Formula & Symmetry & Case & Theory & Remark & Result \\
\hline
amorphous SiLaAlOxNy (Si:La:Al = 82:13:5, O:N = 75:25) & - & - & ML-HSE06 hybrid DFT & a learned potential made the glass & predicted band gap E_g including band-tail states 4.6 eV \\
amorphous As37Se25Si12Te26 & - & - & ML-r²SCAN+D3 & a learned potential made the glass & formation energy E_f 0.0 eV atom⁻¹ \\
crystalline W3Zr gate electrode on HfO2 & - & - & ML-r2SCAN meta-GGA & a learned potential made the glass & W_sep (unrelaxed) 3.5 J/m² \\
Sr5Y10Mg4Zn6 & Imm2 & - & ML-r2SCAN meta-GGA & - & modulus of elasticity in shear 19 GPa \\
Tc in Ta at 400 K & - & - & ML-r2SCAN meta-GGA & - & Gibbs energy of GB segregation -0.2 eV \\
monolayer α-In2Se3 (tetrahedral In down) on NbS2 & - & - & ML-r²SCAN+rVV10 with HSE06 band edges & this method failed a lab check & Schottky barrier Φ_n 1.4 eV \\
KLi3Si4O10 & C2/m & - & ML-r²SCAN+rVV10 & - & compression modulus 55 GPa \\
Mo3Sr gate electrode on SiO2 & - & - & ML-r2SCAN meta-GGA & a learned potential made the glass; this method failed a lab check & effective work function 3.0 eV \\
Ni8Ag3 & C2/m & - & ML-r2SCAN meta-GGA & - & modulus of elasticity in shear 61 GPa \\
amorphous La0.61Si0.36Ti0.03O1.695 & - & - & ML-HSE06 hybrid DFT & a learned potential made the glass & predicted band gap E_g including band-tail states 5.4 eV \\
amorphous SiBOxNy (Si:B = 57:43, O:N = 32:68) & - & - & ML-r²SCAN with HSE06's shift & a learned potential made the glass; this method failed a lab check & predicted E_Tauc 4.6 eV \\
TlZn2O2N & Cmc21 & Si at the Tl position & ML-DD-RSH-CAM & further charges may be stable & (+/0) charge transition level above the VBM 1.6 eV \\